Rough figures, taken from calculations and perturbed at random.

For manganese sitting on aluminum or indium sites where the In0.5Al0.5As layer meets the underlying InP(001) (1.43×10¹⁴ per cm²), approximate r2SCAN gives the relative energy (substituting for In in atomic layer 3 of InP, vs. main interface site) as 0.0 eV.
This section concerns Ga incorporated on Ge or Si sites at the boundary between the Ge layer and the underlying Si(001) (1.69×10¹⁴ per cm²), whose site energy w.r.t. the main interface site (substitutional, 1st Ge atomic layer) in approximate r2SCAN is 0.09 eV.
In this work, the solute energy relative to the main interface site (substituted for Ga, second atomic layer on the In0.25Ga0.75N side) for tin sitting on gallium or indium sites where the In0.25Ga0.75N layer meets the underlying GaN(0001) (2.85×10¹⁴ per cm²) at the approximate r2SCAN level is 0.05 eV.
Property: energy difference ΔE (substitutional site in the 2nd Ge atomic plane minus main interfacial site); system: Pb in place of Ge or Si at the interface of Ge on Si0.25Ge0.75(001) (1.59×10¹⁴ per cm²) (remark: the alloy is an ordered stand-in); approximate HSE06 value: -0.03 eV.
The entry for substitutional As on Ge or Si sites at the Si/Si0.75Ge0.25(001) heterointerface (1.66×10¹⁴ per cm²) (remark: the alloy is an ordered stand-in) records the approximate r2SCAN energy difference ΔE (substitutional site in the 2nd Si atomic plane minus main interfacial site) as about 0.0 eV.
Using approximate r2SCAN, we find that the E(In site, bulk InP) − E(main interface site) for B in place of Al or In at the interface of In0.5Al0.5As on InP(001) (1.43×10¹⁴ per cm²) is 0.06 eV.
For silicon sitting on aluminum or gallium sites where the Al0.25Ga0.75As layer meets the underlying GaAs(001) (1.56×10¹⁴ per cm²), the E(Ga site, bulk GaAs) − E(main interface site) expected from approximate r2SCAN is 0.00 eV.
Going by approximate r2SCAN, the ΔE vs. main interface site (N site, Al0.25Ga0.75N atomic layer 1) for the Al0.25Ga0.75N/GaN(0001) heterostructure with an interfacial N atom replaced by Se (2.85×10¹⁴ per cm²) should be 0.08 eV.
